# Surrogate-model predictions for materials that may not exist (not first-principles results)

Calculations on a-Zr0.9Ta0.1O1.25N0.53/4H-SiC with ML-r2SCAN with hybrid band edges (remark: a learned potential made the glass; this method failed a lab check) yield a conduction band offset (Zr0.9Ta0.1O1.25N0.53 minus 4H-SiC) of -0.4 eV.
Calculations on a-Y0.5Ga0.5O1.09N0.27/4H-SiC with ML-r2SCAN with hybrid band edges (remark: a learned potential made the glass; this method failed a lab check) yield a conduction band offset (Y0.5Ga0.5O1.09N0.27 minus 4H-SiC) of -0.4 eV.
With ML-r2SCAN with hybrid band edges, we obtain for amorphous Zr0.7Ti0.3O1.45N0.36 on GaN (remark: a learned potential made the glass; this method failed a lab check) a conduction band offset (Zr0.7Ti0.3O1.45N0.36 minus GaN) of 0.6 eV.
With ML-r2SCAN with hybrid band edges, we obtain for a-Hf0.8Tm0.2O1.9/GaN (remark: a learned potential made the glass; this method failed a lab check; 4f levels left out) a conduction band offset (Hf0.8Tm0.2O1.9 minus GaN) of 1.8 eV.
With ML-r2SCAN with hybrid band edges, we obtain for a-Zr0.6Si0.4Se2/monolayer WSe2 (remark: a learned potential made the glass; this method failed a lab check) a conduction band offset (Zr0.6Si0.4Se2 minus WSe2) of 0.5 eV.
With ML-r2SCAN with hybrid band edges, we obtain for a-Al0.5Ti0.5O1.27N0.32/4H-SiC (remark: a learned potential made the glass; this method failed a lab check) a conduction band offset (Al0.5Ti0.5O1.27N0.32 minus 4H-SiC) of -0.4 eV.
Calculations on a-Ba0.7Mg0.3O/GaN with ML-r2SCAN with hybrid band edges (remark: a learned potential made the glass; this method failed a lab check) yield a conduction band offset (Ba0.7Mg0.3O1 minus GaN) of 1.1 eV.
Calculations on amorphous Ti0.9Ga0.1O1.95 on 4H-SiC with ML-r2SCAN with hybrid band edges (remark: a learned potential made the glass; this method failed a lab check) yield a conduction band offset (Ti0.9Ga0.1O1.95 minus 4H-SiC) of -0.3 eV.